Compound  Symmetry  System  Method  Remark  Result
C16H23NO8  P1  neutral N vacancy, N-rich  ML-r2SCAN+rVV10  -  defect formation enthalpy ΔHf 2.35 eV
a-Ge0.16P0.05Te0.07Se0.72  -  -  ML-r2SCAN+rVV10  a learned potential made the glass  formation energy per atom (E_form) -0.06 eV per atom